# Neural-network predictions for materials that may not exist (not simulated directly)

With ML-DFT-r2SCAN, we obtain for Ba1 Cu3 Ni2 (Cmcm, no. 63) an Im ε_inter at ħω = 0.75 eV of 45.1.